Provenance: each value below was estimated by a machine-learned model emulating the named method, and none was calculated or measured. Some random noise has been added.

Estimated segregation energy per dopant atom for N at an interstitial site at the boundary between Si(001) and a film of amorphous Al2O3 (remark: an idealized interface; a learned potential made the glass) (surrogate r2SCAN): -1.1 eV.
Turning to the Ge_Mg substitutional defect and the B interstitial in adjacent positions in the rock-salt MgO lattice, the surrogate HSE06 neutral complex binding energy amounts to 2.68 eV.
For substitutional B on the Ge site at the interface of La on Ge(110) (remark: an idealized interface), the surrogate r2SCAN interfacial segregation energy is -0.4 eV.
Here the pair binding energy (energy of the isolated neutral defects minus that of the neutral pair) for Pt on the Si sublattice immediately neighbouring Ge on the Hf sublattice in hafnon, HfSiO4 is given by surrogate HSE06 as about 1.25 eV.
Entry for the amorphous SiO2/Si(001) heterointerface hosting In on the Si sublattice (remark: an idealized interface; a learned potential made the glass): surrogate r2SCAN best-site segregation energy (interface minus semiconductor interior) = about -0.46 eV.
The entry for a complex of the Na_Ti substitutional defect and a single Mn interstitial at nearest-neighbour separation in SrTiO3 (I4/mcm) records the surrogate HSE06 pair dissociation energy (energy needed to split the neutral pair into isolated neutral defects) as about 4.5 eV.
The surrogate r2SCAN value of the interfacial work of separation for TiAl(101) bonded to Ti-ended Mn5Si3-type Ti5Si3(0001) with 7.3 atoms/nm² of S in between (remark: not checked against measurements) is 1.62 J/m2.
For a system consisting of an interstitial F atom directly beside Cu at an interstitial site in silicon (remark: all defects neutral), the surrogate HSE06 defect-defect binding energy is 0.6 eV.
For the first-neighbour pair formed by Au occupying one Mo site and a single Pt interstitial in bulk 2H-MoS2, the defect-pair binding energy (all species neutral, positive for attraction) at the surrogate HSE06 level of theory is 1.49 eV.
We report the surrogate r2SCAN interfacial dopant segregation energy for interstitial O at an interface site in the amorphous ErLaO3/Si(001) stack (remark: an idealized interface; a learned potential made the glass) as about -1.2 eV.
Surrogate r2SCAN predicts the best-site segregation energy for interstitial B in the interfacial region of VGe2/SiGe(001) (remark: an idealized interface) to be about -3.19 eV.
Surrogate r2SCAN+rVV10 work of adhesion (energy per area to part the interface into relaxed surfaces, leaving the impurity where the energy is lower) for the Co(0001)/Al-ended 211 MAX-type Ti2AlN(0001) junction incorporating 7.3e14 O atoms per square centimetre (remark: this method has passed no lab check, and failed one on pairs that react): 2.3 J/m².
Using surrogate HSE06, we find that the defect-defect binding energy for an extra Pd atom between lattice sites as a nearest neighbour of Bi on the Ge sublattice in germanium (remark: all defects neutral) is 0.5 eV.
The entry for a single O atom replacing As in the first coordination shell of a single Zr atom replacing In in InGaAs2 (P-4m2) records the surrogate HSE06 pair binding energy (neutral charge states, negative if unbound) as about 1.0 eV.
With the surrogate HSE06 functional, the neutral binding energy (referenced to the two isolated neutral defects, positive if pairing is favoured) for SiGe with the Cd_Ge substitutional defect sitting right next to interstitial Li works out to 1.5 eV.
